Learned estimates of DFT results:

crystal	space group	system	theory	remark	result
Ca2HfO4	P42/ncm	-	ML-r²SCAN	-	high-frequency dielectric constant ε$_∞$ 3.66
RuSi	P213	In on Si's site	ML-DD-RSH-CAM	further charges may be stable	transition level ε(0/−) measured from the VBM 0.00 eV
rhombohedral SnMg$_{13}$Te$_7$Se$_7$	R3, #146	(11$\bar{2}$0) slab	ML-r²SCAN	-	surface energy 0.41 J m⁻²
monoclinic CaNa$_4$P$_6$O$_{18}$	C2/c, #15	-	ML-r²SCAN	-	high-frequency dielectric constant ε$_∞$ 2.34
La2AlCrO6	R-3	-	ML-r2SCAN+U+rVV10	-	formation energy -3.49 eV/atom
Ag16Fe8Al8OSe31	P1	-	ML-HSEsol	-	formation energy -0.57 eV/atom
Sm$_2$O$_3$/1L MoS$_2$ interface	-	-	ML-r2SCAN with hybrid band edges	a learned potential made the glass; this method failed a lab check; 4f levels left out	electron injection barrier 3.21 eV
film of WTi on Al$_2$O$_3$, with 4.5 interfacial O atoms per nm²	-	-	ML-r²SCAN	a learned potential made the glass; this method failed a lab check	effective metal work function 4.00 eV